These calculated values have been blurred a little, so none is exact

Task: estimate the approximate r2SCAN result for interstitial N (N_i) diffusion in magnesium oxide (MgO) (Fm-3m, cubic) (rock-salt, 1- charge state).
Answer: three-dimensional migration energy 0.85 eV

Q: What does approximate HSE06 give for the Hf_Zr–Cl_O pair in m-zirconia (remark: Cl_O–Hf_Zr(+3) has rearranged away from the named sites; the host may rearrange around Cl_O–Hf_Zr(+3))?
A: The (3+/1+) defect level below the bottom of the conduction band is 4.31 eV.

Q: What does approximate HSE06 give for the Va_As–Be_Ga pair in CuAu-type In0.5Ga0.5As (ordered alloy)?
A: The binding energy for (Be_Ga–Va_As)^0 formed from Be_Ga^1- + Va_As^1+ (positive if bound) is 0.74 eV.

Q: What does approximate HSE06 give for the H_i–Va_Zn pair in sphalerite zinc selenide (remark: the host may rearrange around v_Zn–H_i(+1))?
A: The binding energy for (Va_Zn–H_i)^1+ formed from Va_Zn^0 + H_i^1+ (positive if bound) is 1.13 eV.

Q: What does approximate HSE06 give for the O_i–O_i pair in β-silicon nitride (P6_3/m, hexagonal) (remark: O_i–O_i can rearrange into a lower defect)?
A: The binding energy for (O_i–O_i)^1- formed from O_i^1- + O_i^0 (positive if bound) is 1.55 eV.

Q: What does approximate HSE06 give for Be on Al's site next to C on N's site in wurtzite AlN (P63mc) (remark: Be_Al–C_N(+6) can rearrange into a lower defect; Be_Al–C_N(+6) may not be converged; Be_Al–C_N(+4) may not be converged)?
A: The (6+/4+) defect level below the bottom of the conduction band is 6.26 eV.

Task: estimate the approximate HSE06 result for Cl on S's site next to a vacancy of S in zinc-blende ZnS (F-43m) (remark: the host may rearrange around Cl_S–v_S(-1)).
Answer: binding energy for (Cl_S–Va_S)^1- formed from Cl_S^1+ + Va_S^2- (positive if bound) 1.29 eV

Task: estimate the approximate HSE06 result for the B_Ga–B_Ga pair in wurtzite gallium nitride.
Answer: binding energy for (B_Ga–B_Ga)^0 formed from B_Ga^0 + B_Ga^0 (positive if bound) 0 eV